# Estimates from a network trained on simulations for real and hypothetical materials (not simulated directly)

ML-r²SCAN with HSE06 band edges run on Pt deposited on N-terminated diamond(100) (remark: this method failed a lab check) finished: n-SBH = 3.2 eV
ML-r²SCAN with HSE06 band edges run on PtAl2 deposited on AlN(10-10) (remark: this method failed a lab check) finished: n-SBH = 2.8 eV
ML-r²SCAN with HSE06 band edges run on W deposited on Ge(110) (remark: this method failed a lab check) finished: n-SBH = 0.5 eV
ML-r²SCAN with HSE06 band edges run on Zr5Ge3 on Si(001), with segregated F (remark: this method failed a lab check) finished: n-SBH = 0.3 eV
ML-r²SCAN with HSE06 band edges run on Ti2Ga deposited on AlN(10-10) (remark: this method failed a lab check) finished: n-SBH = 2.3 eV
ML-r²SCAN with HSE06 band edges run on HfPt3 deposited on GaAs(110) (remark: this method failed a lab check) finished: n-SBH = 0.6 eV
ML-r²SCAN with HSE06 band edges run on CrB deposited on CdS(000-1) (remark: this method failed a lab check) finished: n-SBH = 0.2 eV
ML-r²SCAN with HSE06 band edges run on V3Sb deposited on BeTe(001) (remark: this method failed a lab check) finished: n-SBH = 1.9 eV
ML-r²SCAN with HSE06 band edges run on ScPt deposited on diamond(111) (remark: this method failed a lab check) finished: n-SBH = 4.2 eV
ML-r²SCAN with HSE06 band edges run on Hf5Si3 deposited on InGaP2(001) (remark: this method failed a lab check) finished: n-SBH = 0.8 eV
ML-r²SCAN with HSE06 band edges run on Nb5Te4 deposited on AlGaN2(10-10) (remark: this method failed a lab check) finished: n-SBH = 1.7 eV
ML-r²SCAN with HSE06 band edges run on TiCu2Al deposited on AlGaAs2(001) (remark: this method failed a lab check) finished: n-SBH = 0.7 eV
ML-r²SCAN with HSE06 band edges run on V2C deposited on Ga2AsSb(110) (remark: this method failed a lab check) finished: n-SBH = 0.0 eV
ML-r²SCAN with HSE06 band edges run on TiPt8 deposited on ZnS(110) (remark: this method failed a lab check) finished: n-SBH = 1.5 eV
ML-r²SCAN with HSE06 band edges run on HfRh3 deposited on H-terminated diamond(100) (remark: this method failed a lab check) finished: n-SBH = 4.6 eV
ML-r²SCAN with HSE06 band edges run on LaRh2 on GaAs(001) (remark: this method failed a lab check) finished: n-SBH = 0.4 eV
ML-r²SCAN with HSE06 band edges run on YPt3 deposited on InP(110) (remark: this method failed a lab check) finished: n-SBH = 0.3 eV
ML-r²SCAN with HSE06 band edges run on TiRe deposited on ZnO(10-10) (remark: this method failed a lab check) finished: n-SBH = -0.2 eV
ML-r²SCAN with HSE06 band edges run on TaN deposited on α-Ga2O3(0001) (remark: this method failed a lab check) finished: n-SBH = 0.5 eV
ML-r²SCAN with HSE06 band edges run on CaAl2 deposited on InAlAs2(110) (remark: this method failed a lab check) finished: n-SBH = 0.3 eV
ML-r²SCAN with HSE06 band edges run on CrB on c-BN(001) (remark: this method failed a lab check) finished: n-SBH = 3.1 eV
ML-r²SCAN with HSE06 band edges run on ErAu2 deposited on H-terminated diamond(100) (remark: this method failed a lab check; 4f levels left out) finished: n-SBH = 4.4 eV
ML-r²SCAN with HSE06 band edges run on Be on ZnO(000-1) (remark: this method failed a lab check) finished: n-SBH = -0.2 eV
ML-r²SCAN with HSE06 band edges run on Ti2Ga3 deposited on ZnSe(001) (remark: this method failed a lab check) finished: n-SBH = 1.0 eV
ML-r²SCAN with HSE06 band edges run on ErAu deposited on β-Ga2O3(-201) (remark: this method failed a lab check; 4f levels left out) finished: n-SBH = -0.3 eV
ML-r²SCAN with HSE06 band edges run on Ti2Pd3 on F-terminated diamond(001) (remark: this method failed a lab check) finished: n-SBH = 0.7 eV
ML-r²SCAN with HSE06 band edges run on ErPt2 deposited on GaSb(110) (remark: this method failed a lab check; 4f levels left out) finished: n-SBH = 0.3 eV
ML-r²SCAN with HSE06 band edges run on MgAg deposited on 4H-SiC(0001) (remark: this method failed a lab check) finished: n-SBH = 1.4 eV
ML-r²SCAN with HSE06 band edges run on Y5Ge3 deposited on ZnS(001) (remark: this method failed a lab check) finished: n-SBH = 0.7 eV
ML-r²SCAN with HSE06 band edges run on ScGa deposited on 4H-SiC(0001) (remark: this method failed a lab check) finished: n-SBH = 1.2 eV
ML-r²SCAN with HSE06 band edges run on ZrGa deposited on O-terminated diamond(100) (remark: this method failed a lab check) finished: n-SBH = 3.3 eV
ML-r²SCAN with HSE06 band edges run on ScAg4 on InAs(001) (remark: this method failed a lab check) finished: n-SBH = -0.6 eV